Surrogate-model predictions

1. L12 VRh3(111) with a monoclinic TaSb2(10-1) overlayer: ML-predicted r²SCAN+rVV10 work of separation (WoS) 2.41 J m⁻²
2. C-terminated W2C(110) (ζ-Fe2N type)–Al(111) interface: ML-predicted r²SCAN+rVV10 (remark: this method has passed no lab check, and failed one on pairs that react) interfacial cleavage energy 2.7 J m⁻²
3. HfO2(001) [Pbca] with a cubic RbHgF3(100) overlayer: ML-predicted r²SCAN+rVV10 work of separation (WoS) 1.84 J m⁻²
4. Pnnm CuSe2(010) on R-3m CdCl2(0001): ML-predicted r²SCAN+rVV10 (remark: this method failed a lab check: work of separation) work of separation (WoS) 0.19 J m⁻²
5. tetragonal LaOF(101) with a trigonal HfS2(0001) overlayer: ML-predicted r²SCAN+rVV10 work of separation (WoS) 0.35 J m⁻²
6. MoO2(−101) (tugarinovite type)–Hf(0001) interface: ML-predicted r²SCAN+rVV10 (remark: this method has passed no lab check, and failed one on pairs that react) interfacial cleavage energy 4.05 J m⁻²
7. half-Heusler ZrCoBi(110) with a cubic GaP(110) overlayer: ML-predicted r²SCAN+rVV10 work of separation (WoS) 1.62 J m⁻²
8. C2/m CuAl(10-1) on Pm-3m ScPt3(111): ML-predicted r²SCAN+rVV10 work of separation (WoS) 3.61 J m⁻²
9. WC-type ZrTe(10-11) with a hexagonal YGa2(10-11) overlayer: ML-predicted r²SCAN+rVV10 work of separation (WoS) 1.89 J m⁻²
10. trirutile MgSb2O6(001) with a rhombohedral PtTe(0001) overlayer: ML-predicted r²SCAN+rVV10 (remark: this method failed a lab check: work of separation) work of separation (WoS) 0.53 J m⁻²
11. tetragonal ZrSiS(001) with a tetragonal Nb4N5(001) overlayer: ML-predicted r²SCAN+rVV10 work of separation (WoS) 1.24 J m⁻²
12. rhombohedral Ga2O3(01-12) with a half-Heusler LiZnN(110) overlayer: ML-predicted r²SCAN+rVV10 work of separation (WoS) 2.09 J m⁻²
13. cubic ZrO2(111) with an orthorhombic BaBr2(001) overlayer: ML-predicted r²SCAN+rVV10 work of separation (WoS) 0.49 J m⁻²
14. antiperovskite K3OI(100) with a body-centered tetragonal In(001) overlayer: ML-predicted r²SCAN+rVV10 (remark: this method failed a lab check: work of separation) work of separation (WoS) 1.09 J m⁻²
15. C2/m NbSb2(10-1) on Pnma BaI2(101): ML-predicted r²SCAN+rVV10 (remark: this method failed a lab check: work of separation) work of separation (WoS) 0.32 J m⁻²
16. Ruddlesden-Popper Ba2ZrS4(001) with a C49 ZrSi2(010) overlayer: ML-predicted r²SCAN+rVV10 (remark: this method failed a lab check: work of separation) work of separation (WoS) 1.41 J m⁻²
17. C15 ScNi2(110) with a cubic Co2MnSi(110) overlayer: ML-predicted r²SCAN+rVV10 work of separation (WoS) 4.04 J m⁻²
18. rhombohedral InSe(0001) with an orthorhombic Ba3P4(010) overlayer: ML-predicted r²SCAN+rVV10 work of separation (WoS) 0.39 J m⁻²
19. defect chalcopyrite ZnIn2Te4(001) with a trigonal CuScS2(11-20) overlayer: ML-predicted r²SCAN+rVV10 work of separation (WoS) 1.04 J m⁻²
20. cubic Sc3InN(110) with a cubic LaNi2(111) overlayer: ML-predicted r²SCAN+rVV10 work of separation (WoS) 2.62 J m⁻²
21. cubic Nb3Ge(111) with a tetragonal TiGa3(001) overlayer: ML-predicted r²SCAN+rVV10 work of separation (WoS) 3.24 J m⁻²
22. orthorhombic MgSiN2(100) with a tetragonal MnPd(101) overlayer: ML-predicted r²SCAN+rVV10 (remark: this method failed a lab check: work of separation) work of separation (WoS) 2.13 J m⁻²
23. N-terminated Ta2N(−12−11) (ε-Fe2N type)–Ru(0001) interface: ML-predicted r²SCAN+rVV10 (remark: this method has passed no lab check, and failed one on pairs that react) interfacial cleavage energy 4.46 J m⁻²
24. cubic BaF2(110) with an orthorhombic Nb3B4(001) overlayer: ML-predicted r²SCAN+rVV10 (remark: this method failed a lab check: work of separation) work of separation (WoS) 0.81 J m⁻²